Surrogate-model predictions

I4/mmm NbPd3(001) on Pm-3m K3OI(100) | ML-estimated r2SCAN+rVV10 (remark: this method failed a lab check: work of separation) | work of separation: 2.45 J/m²
Nb<sub>5</sub>Se<sub>4</sub>(110) (I4/m)/Nb<sub>3</sub>Ge(110) (Pm-3n) interface | ML-estimated r2SCAN+rVV10 | work of separation: 2.59 J/m²
P-6m2 TaN(10-10) on Pnma CaZrO3(010) | ML-estimated r2SCAN+rVV10 (remark: this method failed a lab check: work of separation) | work of separation: 1.77 J/m²
PrMg(110) (Pm-3m)/Nb<sub>3</sub>Ge(100) (Pm-3n) interface | ML-estimated r2SCAN+rVV10 | work of separation: 2.62 J/m²
CdSe(10-10) (P6<sub>3</sub>mc)/XeF<sub>3</sub>(10-1) (P2<sub>1</sub>/c) interface | ML-estimated r2SCAN+rVV10 | work of separation: 0.36 J/m²
TaSi<sub>2</sub>(0001) (P6<sub>4</sub>22)/CuI(111)B (F-43m) interface | ML-estimated r2SCAN+rVV10 (remark: this method failed a lab check: work of separation) | work of separation: 1.42 J/m²
BN(0001) (P6<sub>3</sub>/mmc)/K<sub>2</sub>PdCl<sub>6</sub>(111) (Fm-3m) interface | ML-estimated r2SCAN+rVV10 | work of separation: 0.28 J/m²
NiB(010) (Cmcm)/Pd<sub>13</sub>Te<sub>3</sub>(100) (Fd-3m) interface | ML-estimated r2SCAN+rVV10 | work of separation: 3.19 J/m²
P63/mmc SrAgP(0001) on R-3m Sr2NBr(0001) | ML-estimated r2SCAN+rVV10 | work of separation: 0.46 J/m²
SiSe<sub>2</sub>(110) (Ibam)/BaTiO<sub>3</sub>(100) (P4mm) interface | ML-estimated r2SCAN+rVV10 | work of separation: 0.34 J/m²
Fm-3m HgF2(110) on Fm-3m K2Pt(110) | ML-estimated r2SCAN+rVV10 | work of separation: 1.78 J/m²
Ni(100) (Fm-3m)/B(01-12) (R-3m) interface | ML-estimated r2SCAN+rVV10 (remark: this method failed a lab check: work of separation) | work of separation: 4.86 J/m²